A fitted model's guesses for real and hypothetical materials (not first-principles results)

ML-DFT (r2SCAN) run on Hf3Pr2Ge3 [P63/mcm] finished: ε2 at 3 eV excluding the intraband (Drude) term = 14
ML-r2SCAN, of the electrons alone, at long wavelengths run on CrH17C15N7O19 [I-4m2] finished: birefringence = 0.18